| Compound | Symmetry | Theory | CBM effective mass [m₀] |
|---|---|---|---|
| triclinic Zn₅Mg₂Ca₅O₁₂ | P1, triclinic | ML-HSE06 with spin-orbit coupling where it matters, over all directions | 0.4 |
| triclinic sodium ditungstate (Na₂W₂O₇) | P1̄, triclinic | ML-r2SCAN meta-GGA | 6 |
| SrCaHfO4 | P-1 | ML-r2SCAN meta-GGA | 0.7 |
| monoclinic ZnK₆Br₈ | Pm, monoclinic | ML-r2SCAN+rVV10 | 0.5 |
| monoclinic Bi₃AsSe₆ | Cc, monoclinic | ML-r2SCAN+rVV10 | 0.3 |
| monoclinic C₇H₁₀Mo₂O₆ | C2/c, monoclinic | ML-r2SCAN+rVV10 | 11 |
| rhombohedral YLiGeS₃ | R3̄m, rhombohedral | ML-r2SCAN+rVV10 | 0.5 |
| monoclinic CoRb₂I₄ | P2₁/m, monoclinic | ML-r2SCAN+U+rVV10 | 24 |
| Pt3SeS8 | R-3m | ML-r2SCAN+rVV10 | 0.4 |
| HgNiPdF6 | P42nm | ML-r2SCAN+U | 0.7 |
| monoclinic C₁₃H₁₀BrN₃ | P2₁, monoclinic | ML-r2SCAN+rVV10 | 7 |
| tetragonal Ag₂SrGeS₄ | I4̄2m, tetragonal | ML-r2SCAN meta-GGA | 0.23 |
| trigonal IrLiNaF₆ | P3̄1c, trigonal | ML-r2SCAN meta-GGA | 28 |
| monoclinic Tl₃KF₆ | P2₁/c, monoclinic | ML-r2SCAN meta-GGA | 1.8 |
| triclinic NiCo₃B₂F₁₄ | P1̄, triclinic | ML-r2SCAN+rVV10 | 43 |
| orthorhombic K₂ErWO₈As | Ibca, orthorhombic | ML-r2SCAN meta-GGA | 1.8 |
| orthorhombic FeTl₃I₅ | Pmma, orthorhombic | ML-r2SCAN+U | 7 |
| monoclinic Ag₃Rb₂K₈Cs₃Cl₁₆ | Pm, monoclinic | ML-r2SCAN+rVV10 | 0.5 |
| monoclinic C₁₈H₁₂N₂O₂Pt | P2₁/c, monoclinic | ML-r2SCAN+rVV10 | 5 |
| trigonal TlPbKCl₆ | P3̄1c, trigonal | ML-r2SCAN+rVV10 | 1.7 |
| monoclinic TiMgLu₂O₆ | P2₁/c, monoclinic | ML-r2SCAN meta-GGA | 4 |
| C16H7CuN9 | P-1 | ML-r2SCAN+rVV10 | 23 |
| tetragonal BiSr₂NaTe | P4/nmm, tetragonal | ML-r2SCAN+rVV10 | 0.27 |
| tetragonal Cd₅Zn₁₀Te₃Se₁₂ | P4̄, tetragonal | ML-r2SCAN meta-GGA | 0.12 |
| rhombohedral Ba₂SiSb₆ | R3̄, rhombohedral | ML-r2SCAN meta-GGA | 0.5 |
| monoclinic Ti₃Sn₅Ca₈O₂₄ | Pm, monoclinic | ML-r2SCAN meta-GGA | 2.0 |
| orthorhombic InNaRb₂P₂ | Ibam, orthorhombic | ML-r2SCAN+rVV10 | 0.22 |
| triclinic C₄H₉N₃O₆ | P1, triclinic | ML-r2SCAN+rVV10 | 9 |
| tetragonal Au₂CdO₄ | I4₁/a, tetragonal | ML-r2SCAN meta-GGA | 2.0 |
| tetragonal GaZn₂SbN₄ | I4̄, tetragonal | ML-HSE06 with spin-orbit coupling where it matters, over all directions | 0.16 |
| tetragonal La₃O₄I | P4/mmm, tetragonal | ML-r2SCAN meta-GGA | 0.8 |
| cubic perovskite VRbF₃ | - | ML-r2SCAN+U | 0.5 |